# Neural-network predictions for known or invented materials (not first-principles results)

We ran ML-r²SCAN on tetragonal ZnCd<sub>2</sub>MnS<sub>4</sub> (I-42m) and found that its cohesive energy is 3.24 eV/atom.
We ran ML-r²SCAN on tetragonal NiRhIrCo (I-4m2) and found that its lowest plasmon is 17.5 eV.